{"compound": "CdSe8Zn7", "space_group": "F-43m, cubic", "system": "Al atom occupying a Zn lattice site", "method": "ML-HSE06 hybrid DFT", "remark": "further charges may be stable", "(0/+1) CTL above the VBM [eV]": 2.18}
{"compound": "CaO4W", "space_group": "P2/c, monoclinic", "system": "interstitial O", "method": "ML-r2SCAN with HSE06 band edges", "remark": "further charges may be stable", "(0/+1) CTL above the VBM [eV]": 1.28}
{"compound": "ZnCd2S3", "space_group": "Cc", "system": "S on Zn's site", "method": "ML-DD-RSH-CAM", "remark": "further charges may be stable", "(0/+1) CTL above the VBM [eV]": 1.17}
{"compound": "Hf4O12Sc2Sr", "space_group": "P-1, triclinic", "system": "Zr atom occupying a Sc lattice site", "method": "ML-r2SCAN with HSE06 band edges", "remark": "further charges may be stable", "(0/+1) CTL above the VBM [eV]": 5.20}
{"compound": "Ga7InO12", "space_group": "P-1, triclinic", "system": "As atom occupying an In lattice site", "method": "ML-HSE06 hybrid DFT", "remark": "further charges may be stable", "(0/+1) CTL above the VBM [eV]": 2.96}
{"compound": "orthorhombic N5Ta3", "system": "O atom occupying a N lattice site", "method": "ML-HSE06 hybrid DFT", "remark": "further charges may be stable", "(0/+1) CTL above the VBM [eV]": 2.28}
{"compound": "Ca4CoN4", "space_group": "I4/m, tetragonal", "system": "N vacancy", "method": "ML-DD-RSH-CAM", "remark": "further charges may be stable", "(0/+1) CTL above the VBM [eV]": 1.48}
{"compound": "GeSSe", "space_group": "P-1, triclinic", "system": "C atom occupying a Se lattice site", "method": "ML-HSE06 hybrid DFT", "remark": "further charges may be stable", "(0/+1) CTL above the VBM [eV]": 0.79}
{"compound": "O3SiSr", "space_group": "P21/c, monoclinic", "system": "F atom occupying an O lattice site", "method": "ML-HSE06 hybrid DFT", "remark": "further charges may be stable", "(0/+1) CTL above the VBM [eV]": 5.20}
{"compound": "Mg2O4Ti", "space_group": "P4322, tetragonal", "system": "Ti vacancy", "method": "ML-HSE06 hybrid DFT", "remark": "further charges may be stable", "(0/+1) CTL above the VBM [eV]": 1.45}
{"compound": "β-BH4K", "system": "Sr atom occupying a K lattice site", "method": "ML-r2SCAN with HSE06 band edges", "remark": "further charges may be stable", "(0/+1) CTL above the VBM [eV]": 6.45}
{"compound": "AsGa", "space_group": "F-43m, cubic", "system": "Ni atom occupying a Ga lattice site", "method": "ML-r2SCAN with HSE06 band edges", "remark": "further charges may be stable", "(0/+1) CTL above the VBM [eV]": 0.02}